Surrogate-model predictions

polar orthorhombic HfO2, interstitial F next to interstitial H by ML-predicted HSE06 (remark: shallow levels aren't counted) -> (+1/0) level measured from the valence band maximum 0.91 eV
Hf0.5Zr0.5O2 in hafnia's polar orthorhombic form, with Hf and Zr in alternate (001) planes, nearest-neighbor pair of a K atom occupying a Hf site and a Hf_Zr substitution by ML-HSE06 (remark: shallow levels aren't counted) -> transition level for 0/-1 relative to the VBM 1.06 eV
4H-SiC, first-neighbour pair formed by Ga occupying one Si site and N at an interstitial site by estimated HSE06 (remark: shallow levels aren't counted) -> 0/-1 level relative to the VBM 1.75 eV
α-Al2O3, Fe at an interstitial site and Be at a site normally held by Al side by side by estimated HSE06 (remark: shallow levels aren't counted) -> +2/+1 thermodynamic level (from VBM) 2.17 eV